CsAgTe [P213], As at the Te position by ML-HSE06 (remark: further charges may be stable) => (0/-) defect level above the top of the valence band 0.81 eV
ScAlTeO6 [P-31c], Y at the Sc position by ML-r²SCAN with HSE06 band edges (remark: further charges may be stable) => (0/-) defect level above the top of the valence band 5.10 eV
Sr2BeN2 [I4/mmm], Be on the N site by ML-r²SCAN with HSE06 band edges (remark: further charges may be stable) => (0/-) defect level above the top of the valence band 1.68 eV
bytízite (Cu3SbSe3), Cu vacancy by ML-HSE06 (remark: further charges may be stable) => (0/-) defect level above the top of the valence band 0.02 eV
Cu2CdGeTeSe3 [Cm], Li at the Cd position by ML-HSE06 (remark: further charges may be stable) => (0/-) defect level above the top of the valence band 0.04 eV
In7Se10 [Pmm2], Se vacancy by ML-r²SCAN+rVV10 with HSE06 band edges (remark: further charges may be stable) => (0/-) defect level above the top of the valence band 1.37 eV
BaZn2Ge3Sb2As4 [P3], Sb vacancy by ML-HSE06 (remark: further charges may be stable) => (0/-) defect level above the top of the valence band 0.04 eV
Na2LaReN4 [Pmn21], N interstitial by ML-r²SCAN with HSE06 band edges (remark: further charges may be stable) => (0/-) defect level above the top of the valence band 2.22 eV
Mg2HgCdS4 [I-42m], Li at the Hg position by ML-r²SCAN with HSE06 band edges (remark: further charges may be stable) => (0/-) defect level above the top of the valence band 0.59 eV
EuGd2Te4 [P2/m], Te vacancy by ML-HSE06 (remark: further charges may be stable) => (0/-) defect level above the top of the valence band 1.16 eV
Li2Ca4SiTe3 [Pmmn], Li vacancy by ML-r²SCAN with HSE06 band edges (remark: further charges may be stable) => (0/-) defect level above the top of the valence band 0.08 eV
Rb4OTe [Cmcm], Rb vacancy by ML-r²SCAN with HSE06 band edges (remark: further charges may be stable) => (0/-) defect level above the top of the valence band 0.87 eV
CH10GaFN2O6Fe2 [Cmcm], S at the F position by ML-r²SCAN+rVV10 with HSE06 band edges (remark: further charges may be stable) => (0/-) defect level above the top of the valence band 2.25 eV
Pb2Ti3O8 [C2/m], interstitial H atom by ML-DD-RSH-CAM (remark: further charges may be stable) => (0/-) defect level above the top of the valence band 3.14 eV
BS [R-3m], N at the S position by ML-DD-RSH-CAM (remark: further charges may be stable) => (0/-) defect level above the top of the valence band 1.00 eV
ZrS2 [P-3m1], Al on Zr's site by ML-r²SCAN+rVV10 with HSE06 band edges (remark: further charges may be stable) => (0/-) defect level above the top of the valence band 0.17 eV
NbO3 [P-1], Ga at the O position by ML-r²SCAN+rVV10 with HSE06 band edges (remark: further charges may be stable) => (0/-) defect level above the top of the valence band 2.69 eV
ScPSe3Te [P-1], N at the Te position by ML-HSE06 (remark: further charges may be stable) => (0/-) defect level above the top of the valence band 0.36 eV
AgInTeS [Cc], Al at the In position by ML-DD-RSH-CAM (remark: further charges may be stable) => (0/-) defect level above the top of the valence band 1.71 eV
ZrO2 [P21/c], Co on Zr's site by ML-r²SCAN with HSE06 band edges (remark: further charges may be stable) => (0/-) defect level above the top of the valence band 1.43 eV
LuVO4 [I41/a], N at the O position by ML-HSE06 (remark: further charges may be stable) => (0/-) defect level above the top of the valence band 2.08 eV
AuIn2PS2 [I-4m2], Au vacancy by ML-r²SCAN with HSE06 band edges (remark: further charges may be stable) => (0/-) defect level above the top of the valence band 0.08 eV
LiTiBO4 [I-4], Al at the B position by ML-HSE06 (remark: further charges may be stable) => (0/-) defect level above the top of the valence band 5.42 eV
Li2O [Fm-3m], interstitial Cu by ML-DD-RSH-CAM (remark: further charges may be stable) => (0/-) defect level above the top of the valence band 8.16 eV
ZnGa4As4S [R3m], As on S's site by ML-r²SCAN with HSE06 band edges (remark: further charges may be stable) => (0/-) defect level above the top of the valence band 0.00 eV
AgLiGa2S4 [I-4], P at the S position by ML-DD-RSH-CAM (remark: further charges may be stable) => (0/-) defect level above the top of the valence band 1.90 eV
BaGeO3 [P4/m], O interstitial by ML-r²SCAN with HSE06 band edges (remark: further charges may be stable) => (0/-) defect level above the top of the valence band 2.70 eV
N [Fd-3m], N vacancy by ML-r²SCAN (remark: further charges may be stable) => (0/-) defect level above the top of the valence band 4.11 eV
ScZnAsO [R-3m], V on Zn's site by ML-HSE06 (remark: further charges may be stable) => (0/-) defect level above the top of the valence band 0.78 eV
TiSnF6 [P2/c], F vacancy by ML-HSE06 (remark: further charges may be stable) => (0/-) defect level above the top of the valence band 3.85 eV
Pb2B2S5 [P41212], Pb vacancy by ML-HSE06 (remark: further charges may be stable) => (0/-) defect level above the top of the valence band 0.40 eV
BeCl2 [Ibam], Cu at the Be position by ML-r²SCAN+rVV10 with HSE06 band edges (remark: further charges may be stable) => (0/-) defect level above the top of the valence band 3.80 eV